Formula  Symmetry  Theory  Remark  Result
Al3 B24 C1 K12 N2 Nb6  Cmcm  ML-r2SCAN meta-GGA  -  electrical resistivity at 300 K 36.4 micro-ohm cm
Al4 O7 V1  Cmcm  ML-r2SCAN+U  without LO-TO splitting  top zone-centre optical mode 941 cm^-1
Re3B/Ga2AsP(001) metal-semiconductor junction  -  ML-r2SCAN meta-GGA  -  interfacial energy γ 1.79 J/m^2
monolayer ZrS2 on TiN(100)  -  ML-r2SCAN+rVV10 with HSE06 band edges  this method failed a lab check  barrier height ΦBn 0.28 eV
melt-quenched amorphous Ta2O5-HfO2-TiO2-ZrO2 (24.7 mol% TiO2, 23.5 mol% Ta2O5 and 11.1 mol% ZrO2, balance HfO2)  -  ML-r2SCAN+rVV10  a learned potential made the glass  Young's modulus 117 GPa
largely disordered NiTa on top of amorphous ZrO2  -  ML-r2SCAN meta-GGA  a learned potential made the glass  rigid work of separation 3.77 J/m^2
HoZnB5O10  P21/c  ML-r2SCAN meta-GGA  without LO-TO splitting  top zone-centre optical mode 1368 cm^-1
Pb7Ti3O20  Cmmm  ML-r2SCAN meta-GGA  -  bulk modulus K 165 GPa
Co3 Ga2 Ta1  P-3m1  ML-r2SCAN meta-GGA  -  plasma energy 2.50 eV
PbSnO3/Ba0.5Ca0.5Hf0.5Ti0.5O3 interface grown on LaScO3(001)  -  an ML model of a dielectric-dependent hybrid + SOC  this method failed a lab check  valence-band offset (PbSnO3 minus Ba0.5Ca0.5Hf0.5Ti0.5O3) 0.69 eV
ErAu on α-Ga2O3(0001)  -  ML-r2SCAN with HSE06 band edges  this method failed a lab check; 4f levels left out  barrier height ΦBn -0.04 eV
AgMg(110) on a valentinite-structured Sb2O3(100) substrate  -  ML-r2SCAN+rVV10  this method failed a lab check  separation work 0.35 J/m^2